{"formula": "P6/mmm LaZn5(0001) on Pmn21 Cu3AsS4(110)", "xc": "ML-r2SCAN+rVV10 with HSE06 band edges", "remark": "this method failed a lab check", "electron injection barrier [eV]": 0.34}
{"formula": "stack with a mixed oxide of indium (75%) and sodium (25%) between amorphous SiO₂ and amorphous HfO₂", "xc": "ML-DFT-r2SCAN", "remark": "a learned potential made the glass; this method failed a lab check; the HfO2 is largely crystalline", "threshold-voltage change (ΔV_TH) [V]": -0.648}
{"formula": "YB₂ on a CdSe (0001) substrate", "xc": "ML-DFT-r2SCAN", "γ_int [J m⁻²]": -0.61}
{"formula": "cubic BaTe (100) on an orthorhombic CaSc₂O₄ (100) substrate, coincidence cell 4", "xc": "ML-r2SCAN+rVV10", "remark": "this method failed a lab check", "separation work [J m⁻²]": 0.66}
{"formula": "monoclinic RbGe₃P₃", "sg": "P2₁/m, #11", "xc": "ML-DFT-HSE06", "high-frequency dielectric constant": 7.71}
{"formula": "orthorhombic In₈Te₃Se₈", "sg": "I2₁2₁2₁, #24", "case": "(101) slab", "xc": "ML-RPBE", "energy of hydrogen adsorption with the revised Perdew–Burke–Ernzerhof (RPBE) functional [eV]": 0.09}
{"formula": "triclinic BiOS", "sg": "P1, #1", "xc": "ML-rev-vdW-DF2", "estimated band-gap energy [eV]": 0.47}
{"formula": "Ni7Ga2O10", "sg": "P21/m", "xc": "ML-r2SCAN+U and HSE06", "high-frequency dielectric constant": 4.49}
{"formula": "tetragonal Nd₂Si₄NiGeOs₂", "sg": "I4̄, #82", "case": "(110) slab", "xc": "an ML model of the study of adsorption in HSE06+D4 (starting from r2SCAN's structures)", "O adsorption energy (HSE06+D4) [eV]": -1.38}
{"formula": "cubic Sr₂ZnIn", "sg": "Fm3̄m, #225", "xc": "ML-DFT-r2SCAN", "shear modulus G [GPa]": 18.4}
{"formula": "BaMg3O4", "sg": "Pmn21", "xc": "ML-DFT-r2SCAN", "B_0 [GPa]": 97}
{"formula": "monoclinic Rb₅Th₂Sc₂US₁₀", "sg": "C2/c, #15", "xc": "ML-r2SCAN+rVV10", "estimated band-gap energy [eV]": 0.00}
{"formula": "orthorhombic CsKPdS₂", "sg": "Imm2, #44", "case": "V(K)", "xc": "ML-DFT-HSE06", "remark": "further charges may be stable", "acceptor ionization energy (0/-) [eV]": 0.33}
{"formula": "amorphous Ge15In13Sb12Si60", "xc": "ML-r2SCAN+rVV10", "remark": "a learned potential made the glass", "mass density ρ_m [g/cm^3]": 4.52}
{"formula": "Ama2 Sr2GeSe4(010) on Pnnm In4Se3(010)", "xc": "ML-r2SCAN+rVV10", "remark": "this method failed a lab check", "separation work [J m⁻²]": 0.49}
{"formula": "Os (0001)/1L ZrSe₂ contact", "xc": "ML-r2SCAN+rVV10", "unrelaxed work of separation W_sep [J m⁻²]": 1.47}
{"formula": "tetragonal TaO₂ (110) on a tetragonal Cu₂CdSnS₄ (001) substrate", "xc": "ML-r2SCAN+rVV10 with HSE06 band edges", "remark": "this method failed a lab check", "electron injection barrier [eV]": 0.23}
{"formula": "triclinic Li₃V₅Ag₂H₁₀O₂₀", "sg": "P1̄, #2", "xc": "ML-r2SCAN+rVV10", "shear modulus G [GPa]": 16.2}
{"formula": "orthorhombic MoRe₆Os₃", "sg": "Amm2, #38", "xc": "ML-DFT-r2SCAN", "ħω_p [eV]": 5.39}
{"formula": "CsEuSiSe4", "sg": "P212121", "xc": "ML-r2SCAN+rVV10", "remark": "without LO-TO splitting", "ω_max(Γ) [cm-1]": 438}
{"formula": "orthorhombic TiFe₃", "sg": "Cmcm, #63", "case": "(010) slab", "xc": "ML-DFT-r2SCAN", "workfunction [eV]": 4.47}
{"formula": "monoclinic NaBi₅W₁₂O₃₂", "sg": "P2/m, #10", "xc": "ML-DFT-r2SCAN", "shear modulus G [GPa]": 59}
{"formula": "amorphous Se₆₉As₂₃Ga₄La₄", "xc": "an ML model of a learned potential", "ρ_mass [g/cm^3]": 4.40}
{"formula": "a-Tm₀.₈Nb₀.₂O₁.₇ in contact with GaN", "xc": "ML-r2SCAN with hybrid band edges", "remark": "a learned potential made the glass; this method failed a lab check; 4f levels left out", "conduction-band offset ΔE_c (Tm₀.₈Nb₀.₂O₁.₇ minus GaN) [eV]": 1.28}